Machine-learning estimates, not calculations

We ran ML-estimated DFT-HSE06 on Bi on Si's site next to In on Si's site in 4H-SiC [P63mc] and found that its pairing energy (p-type limit, EF = Ev, energy released on pairing) is 0.03 eV.
We ran ML-estimated DFT-HSE06 on a nitrogen–lanthanum defect pair (N_i–La_Hf) in monoclinic HfO2 [P21/c, monoclinic] and found that its pairing energy (La_Hf (q = -1) + N_i (q = -3) ⇌ (La_Hf-N_i) (q = -4), energy released on pairing) is -0.17 eV.
We ran ML-estimated DFT-HSE06 on an oxygen–fluorine defect pair (O_i–F_i) in α-quartz SiO2 [P3221, trigonal] and found that its pairing energy (F_i (q = 0) + O_i (q = +1) ⇌ (F_i-O_i) (q = +1), energy released on pairing) is 1.4 eV.
When an oxygen–cobalt defect pair (O_i–Co_i) in diamond cubic Si is calculated with ML-DFT-HSE06, the pairing energy (p-type limit, EF = Ev, energy released on pairing) is 0.41 eV.
When a phosphorus–germanium defect pair (P_Ga–Ge_Ga) in hexagonal GaN is calculated with ML-estimated DFT-HSE06, the pairing energy (p-type limit, EF = Ev, energy released on pairing) is -0.94 eV.
When a vacancy–molybdenum defect pair (V_Al–Mo_Al) in wurtzite AlN [P63mc, hexagonal] is calculated with ML-DFT-HSE06, the pairing energy (Mo_Al (q = +1) + V_Al (q = -3) ⇌ (Mo_Al-V_Al) (q = -2), energy released on pairing) is 2.16 eV.
When a selenium–germanium defect pair (Se_C–Ge_C) in diamond (C) is calculated with ML-estimated DFT-HSE06, the pairing energy (p-type limit, EF = Ev, energy released on pairing) is -1.09 eV.
We ran surrogate DFT-HSE06 on a fluorine–silicon defect pair (F_i–Si_O) in monoclinic ordered Hf0.5Zr0.5O2 [Pc, monoclinic] (alloy with ordered site occupancy) and found that its pairing energy (n-type limit, EF = Ec, energy released on pairing) is 0.25 eV.
When a beryllium–phosphorus defect pair (Be_i–P_Ga) in beta-Ga2O3 is calculated with estimated DFT-HSE06, the pairing energy (P_Ga (q = 0) + Be_i (q = 0) ⇌ (P_Ga-Be_i) (q = 0), energy released on pairing) is 1.13 eV.
When F on O's site next to Zr on Al's site in theta-Al2O3 [C2/m] is calculated with ML-estimated DFT-HSE06, the pairing energy (F_O (q = +1) + Zr_Al (q = 0) ⇌ (F_O-Zr_Al) (q = +1), energy released on pairing) is 0.27 eV.